{"compound": "KxAg1−xNbO3 (x = 0.5)/NaSbO3 heterojunction grown on SrTiO3(001)", "method": "an ML model of a dielectric-dependent hybrid + SOC", "remark": "this method failed a lab check", "electron barrier from the first layer into the second layer [eV]": -0.5}
{"compound": "KLa(NH2)4", "space_group": "C2/c", "system": "(11-2) surface, from the bulk band edges", "method": "ML-r²SCAN", "valence band maximum below the vacuum level [eV]": 4.4}
{"compound": "Al2CrCl8", "space_group": "Pca21", "method": "ML-r2SCAN+U+rVV10", "incompressibility [GPa]": 12}
{"compound": "MoNi4 on Si(110), with segregated Zn", "method": "ML-r²SCAN", "interfacial energy σ [J/m2]": -0.5}